ML-r2SCAN, against HSE06's band edges predicts that a bromine interstitial (Brᵢ) in orthorhombic sodium metasilicate (Na₂SiO₃) (Cmc2₁, No. 36) has a defect's deepest level, from the nearer band edge of 2.1 eV.

ML-r²SCAN predicts that Zn14Co19Ni4Rh8 (I4/mmm) has a permittivity at 633 nm (ε2) of 20.

ML-r²SCAN predicts that cubic AlTiFeV (F4̄3m, No. 216) has an interband ε2 (1.25 eV) of 24.

ML-r²SCAN gives Pd4Au3Mn (F-43m) a mean interband ε2 from 800 to 2500 nm of 33.